Estimated by a model fitted to DFT

trigonal Ta₂C(0001)/tetragonal Mn₂Au(110) interface by surrogate r2SCAN+rVV10 => separation work 4 J/m^2
Immm LiC(101) on Pna21 ZnSiN2(100) by surrogate r2SCAN+rVV10 => separation work 1.52 J/m^2
TiN(001) on Mo-terminated MoB₂(0001) (rhombohedral MoB₂ structure) by surrogate r2SCAN+rVV10 (remark: this method has passed no lab check, and failed one on pairs that react) => ideal work of separation (W_sep) 2.76 J/m^2
Fm-3m RbF(100) on P4/nmm CaHCl(001) by surrogate r2SCAN+rVV10 => separation work 0.19 J/m^2
tetragonal ZrSiS(001)/orthorhombic PtGe(001) interface by surrogate r2SCAN+rVV10 => separation work 0.84 J/m^2
Ir(001) on MgO(110) (rock salt structure) by surrogate r2SCAN+rVV10 (remark: this method failed a lab check: a work of adhesion's change between two substrates) => ideal work of separation (W_sep) 2.12 J/m^2
cubic Fe₃O₄(110)/hexagonal Zr₃Al₃C₅(0001) interface by surrogate r2SCAN+rVV10 => separation work 2.72 J/m^2
P63/mmc RhTe(10-11) on I4/mmm In(001) by surrogate r2SCAN+rVV10 => separation work 2.01 J/m^2